Calculated results with some random noise added

The first-neighbour pair formed by a single N interstitial and Ge occupying one Ga site in wurtzite GaN was studied in approximate HSE06, where its transition level above valence band (+2/+1) equals 0.83 eV.
Ca on Al's site next to S on N's site in wurtzite AlN (P63mc) was studied in approximate HSE06, where its transition level above valence band (+1/0) equals 0.82 eV.
Within approximate HSE06, a complex of interstitial oxygen and interstitial oxygen in β-Si3N4 (remark: O_i–O_i(-4) may not be converged; O_i–O_i can rearrange into a lower defect) is found to have a E(-2/-4) − E_VBM of 3.91 eV.
The 1NN complex of an empty C lattice site with the Cl-on-C substitution in 4H-SiC (P63mc) was studied in approximate HSE06 (remark: Cl_C–v_C(+4) may not be converged), where its transition level above valence band (+4/+3) equals 0.39 eV.
A complex of substitutional fluorine on the oxygen sublattice and nitrogen in place of one oxygen atom in polar orthorhombic HfO2 was studied in approximate HSE06, where its energy of the +1/0 transition above the valence band top equals 2.2 eV.
The W vacancy in bulk 2H-WSe2 was studied in approximate HSE06 (remark: at or just beyond a band edge in HSE06), where its transition level above valence band (+1/0) equals 0.35 eV.
Within approximate HSE06, Sr occupying one Hf site next to a single H interstitial in Hf0.5Zr0.5O2 in hafnia's polar orthorhombic form, with Hf and Zr in alternate (001) planes is found to have a -1/-3 level relative to the VBM of 4.22 eV.
Hf on the Al sublattice as a nearest neighbour of a single Ca atom replacing Al in α-Al2O3 was studied in approximate HSE06, where its transition level above valence band (+1/0) equals 0.77 eV.
The As-on-Si substitution and a single P atom replacing Si on neighbouring sites in α-quartz SiO2 was studied in approximate HSE06 (remark: the host may rearrange around As_Si–P_Si(0); the host may rearrange around As_Si–P_Si(-2)), where its thermodynamic charge transition level (0/-2) from the valence band equals 6.99 eV.
The nearest-neighbour pair of the C-on-S substitution and Se at a site normally held by S in bulk 2H-MoS2 was studied in approximate HSE06 (remark: C_S–Se_S(-1) has its parts in two layers; C_S–Se_S(-2) has its parts in two layers), where its -1/-2 level, VBM-referenced equals 1.3 eV.
Within approximate HSE06, Si replacing a B atom paired with Si on the B site in zinc-blende BAs is found to have a position of the +1/0 level above the VBM of 1.92 eV.
Within approximate HSE06, a nearest-neighbor pair of Zn in place of one Ga atom and a C_As substitution in CuAu-type InGaAs2 (an ordered alloy) (remark: at or just beyond a band edge in HSE06) is found to have a -1/-2 charge-state transition energy above the VBM of -0.25 eV.
Within approximate HSE06, the Al_Ga substitutional defect immediately neighbouring the Ga interstitial in beta-Ga2O3 (C2/m) is found to have a ε(+3/+1) above the valence band maximum of 4.21 eV.
Within approximate HSE06, Si on Zr's site next to Sr on Zr's site in monoclinic ZrO2 (P21/c) (remark: the host may rearrange around Si_Zr–Sr_Zr(0)) is found to have a 0/-2 level, VBM-referenced of 1.78 eV.
Ti on Hf's site next to a vacancy of Si in hafnon (HfSiO4) was studied in approximate HSE06 (remark: the host may rearrange around Ti_Hf–v_Si(+1); a lower state of Ti_Hf–v_Si(+1) may be missing; Ti_Hf–v_Si can rearrange into a lower defect), where its ε(+1/-1) − E_V equals 2.07 eV.
Within approximate HSE06, the first-neighbour pair formed by the C_N substitutional defect and substitutional C on the N site in bulk hexagonal BN is found to have a location of ε(-1/-2) above the valence band edge of 3.88 eV.
Within approximate HSE06, the P-on-Si substitution immediately neighbouring the H_i defect in diamond cubic Si (Fd-3m) is found to have a transition level for +2/0 relative to the VBM of 0.42 eV.
Within approximate HSE06, the As_Ga-As_Ga complex in zinc-blende GaAs (remark: the host may rearrange around As_Ga–As_Ga(0); at or just beyond a band edge in HSE06) is found to have a thermodynamic 0/-2 level above the valence band of 1.36 eV.
A complex of substitutional F on the O sublattice and Zr at a La site in hexagonal La2O3 was studied in approximate HSE06, where its position of the +2/+1 level above the VBM equals 4.82 eV.